Estimates for ideal, clean interfaces

| Compound | Method | Remark | Result |
|---|---|---|---|
| technetium(0001) [P6₃/mmc] grown on molybdenum ditelluride (001) [P2₁/m] | ML-r2SCAN+rVV10 | - | work of interfacial separation 1.72 J m-2 |
| SrNb₄O₆(001) [P4/mmm] grown on barium orthoplumbate (001) [I4/mmm] | ML-r2SCAN+rVV10 | this method failed a lab check: work of separation | work of interfacial separation 2.72 J m-2 |
| ruthenium aluminide (110)–tantalum pentoxide (100) interface | ML-r2SCAN+rVV10 | this method failed a lab check: a work of adhesion's change between two substrates | work of separation (WoS) 1.5 J m-2 |
| P-6m2 ZrTe(11-20) on Pnma NiSi(011) | ML-r2SCAN+rVV10 | - | work of interfacial separation 1.92 J m-2 |
| P21/m HfSe3(001) on P4/nmm BiOCl(001) | ML-r2SCAN+rVV10 | - | work of interfacial separation 0.22 J m-2 |
| Pm-3n Nb3Au(110) on P63/mmc Ti2GaC(10-10) | ML-r2SCAN+rVV10 | - | work of interfacial separation 3.41 J m-2 |
| Pm-3m AuZn(110) on Pm-3m LiTl(110) | ML-r2SCAN+rVV10 | - | work of interfacial separation 1.6 J m-2 |
| zirconium tritelluride (001) [P2₁/m] grown on aluminum(100) [Fm3̄m] | ML-r2SCAN+rVV10 | - | work of interfacial separation 0.61 J m-2 |
| ZrRh₃(100) [Pm3̄m] grown on bismuth(0001) [R3̄m] | ML-r2SCAN+rVV10 | - | work of interfacial separation 2.42 J m-2 |
| titanium monoxide (201) [C2/m] grown on discandium carbide (011̄1) [P3̄m1] | ML-r2SCAN+rVV10 | - | work of interfacial separation 2.01 J m-2 |
| CuAu(110) [P4/mmm] grown on zirconium monosilicide (001) [Cmcm] | ML-r2SCAN+rVV10 | - | work of interfacial separation 2.95 J m-2 |
| lead sulfide (110) [Fm3̄m] grown on copper indium diselenide (101) [I4̄2d] | ML-r2SCAN+rVV10 | - | work of interfacial separation 0.54 J m-2 |
| KPrS₂(101̄4) [R3̄m] grown on copper scandium oxide (101̄0) [P6₃/mmc] | ML-r2SCAN+rVV10 | - | work of interfacial separation 0.61 J m-2 |
| indium monotelluride (110) [Fm3̄m] grown on V₂GaC(0001) [P6₃/mmc] | ML-r2SCAN+rVV10 | - | work of interfacial separation 2.64 J m-2 |
| ditungsten boride (001) [I4/mcm] grown on lanthanum copper oxysulfide (001) [P4/nmm] | ML-r2SCAN+rVV10 | this method failed a lab check: work of separation | work of interfacial separation 3.08 J m-2 |
| titanium nitride (100) [Fm3̄m] grown on ErMg(110) [Pm3̄m] | ML-r2SCAN+rVV10 | - | work of interfacial separation 2.06 J m-2 |